formula	symmetry	theory	result
ordered Mg₀.₇₅Zn₀.₂₅Se(010) surface	No. 31	ML-RPBE	adsorption energy of H by RPBE 1.76 eV
Fe₃(AsO₄)₂(101̄) surface	No. 14	ML-RPBE	adsorption energy of H by RPBE -0.24 eV
LaMgNi₂Si₂(101̄2) surface	No. 164	ML-RPBE	adsorption energy of N by RPBE -0.78 eV
Zr₄Pt₁₃Cu₃(001) surface	No. 12	ML-RPBE	adsorption energy of H2O by RPBE -0.29 eV
TiCuGaGe(210) surface	No. 47	ML-RPBE	adsorption energy of N by RPBE -0.36 eV
Ti₃S₄(101̄0) surface	No. 176	ML-r2SCAN	adsorption energy of H by r2SCAN -1.39 eV
C15 EuIr₂(100) surface	-	an ML model of the study of adsorption in HSE06+D4 (starting from r²SCAN's structures)	adsorption energy of H by HSE06+D4 -1.06 eV
Hf₃Ga₂Sb(001) surface	No. 63	an ML model of the study of adsorption in HSE06+D4 (starting from r²SCAN's structures)	adsorption energy of H by HSE06+D4 -0.91 eV